Compound  Symmetry  System  Functional  Remark  Result
AgAl$_4$Te$_7$ (010)  Pmn2$_1$, orthorhombic  -  ML-r2SCAN+rVV10  -  γ$_{surf}$ 0.3 J m⁻²
La$_3$Ni$_4$As$_4$  Immm, orthorhombic  neutral La vacancy (VLa), La-rich limit  ML-r2SCAN meta-GGA  -  energy of formation 4.2 eV
ordered InSe$_{0.75}$S$_{0.25}$  P6$_3$mc, hexagonal  -  ML-HSE06 hybrid DFT  -  high-frequency dielectric constant ε$_∞$ 6.7
Gd$_2$H$_{10}$C$_{10}$I$_3$Br$_2$  P-1, triclinic  -  ML-r2SCAN+rVV10  -  modulus of rigidity 10 GPa
amorphous Si-Ge-Se-In (32 at.% Ge, 20 at.% Se and 5 at.% In, balance Si)  -  -  ML-r2SCAN+rVV10  a learned potential made the glass  energy of formation ΔE$_f$ 0.0 eV/atom
Ti$_3$In$_3$Bi$_6$BSO$_{24}$  P2$_1$/c, monoclinic  S-on-Ti antisite defect (STi), at the defect's most favorable μ limit  ML-r2SCAN with HSE06 band edges  further charges may be stable  ΔH$_f$ (E$_F$ = E$_{VBM}$ + E$_g$/2) 0.8 eV
Li$_6$CoMn$_3$O$_{10}$  P1, triclinic  T = 300 K  ML-r2SCAN+U  -  lattice thermal conductivity κ$_l$ in the absence of isotopic disorder 7 W/(m·K)
monolayer ZrSe2 on TaN(100)  -  -  ML-r2SCAN+rVV10 with HSE06 band edges  this method failed a lab check  electron injection barrier 0.2 eV
Ca$_2$LaCd$_3$  Cmmm, orthorhombic  -  ML-r2SCAN meta-GGA  -  formation energy from the elements -0.4 eV/atom
amorphous tantalum titanium niobium oxide (Ti/(Ta+Ti+Nb) = 0.33, Nb/(Ta+Ti+Nb) = 0.04)  -  -  ML-r2SCAN meta-GGA  a learned potential made the glass  DC dielectric constant 22
cubic barium hexafluorostannate  Fm-3m, cubic  V_F  ML-DD-RSH-CAM  further charges may be stable  trap level E$_t$ − E$_v$ (0/-) 9.3 eV
Pb(001) on top of KBr(001)  -  -  ML-r2SCAN+rVV10 with HSE06 band edges  -  electron injection barrier 2.5 eV
amorphous As26Ge31Se38Te5  -  -  an ML model of a learned potential  -  ρ 4.6 g/cm^3
Cu3Ru  Pm-3m  -  ML-r2SCAN meta-GGA  -  bulk modulus 190 GPa
cubic CdSe(100)/TaON(111)  -  -  ML-r2SCAN+rVV10 with HSE06 band edges  -  VBM of CdSe relative to TaON 1.7 eV
PdH/AlGaN$_2$(0001) metal-semiconductor junction  -  -  ML-r2SCAN with HSE06 band edges  this method failed a lab check  electron injection barrier 2.4 eV
amorphous Zn0.6Dy0.4O0.87N0.22 on monolayer MoSe2  -  -  ML-r2SCAN with hybrid band edges  a learned potential made the glass; this method failed a lab check; 4f levels left out  electron barrier height 1.3 eV
Ca3SrGe2  P-62m  -  ML-r2SCAN meta-GGA  -  bulk modulus 37 GPa
La$_4$Mg$_2$Sc$_4$GeSb$_4$Pt  P-3m1, trigonal  -  ML-r2SCAN meta-GGA  -  modulus of rigidity 38 GPa
Cs6Cd9In3O2F29  P2  -  ML-HSE06 hybrid DFT  -  predicted E$_{gap}$ 3.2 eV
bilayer BiAsO4  -  -  ML-r2SCAN+rVV10  this method failed a lab check  work of adhesion 0.44 J m⁻²
ZrZn4N4  P-3m1  -  ML-r2SCAN, quasi-harmonic to first order  -  direction-averaged linear expansion coefficient α$_L$(300 K) computed with the r2SCAN functional 11 ppm/K
Ca$_5$Ir$_2$Au  I4/mcm, tetragonal  interstitial Ca (Ca$_\text{i}$) diffusion, path: the easiest  ML-r2SCAN on a learned potential's paths  -  diffusion energy barrier 0.2 eV
CsIn3O5  Pnma  -  ML-r2SCAN meta-GGA  -  electron band mass 0.3 m_e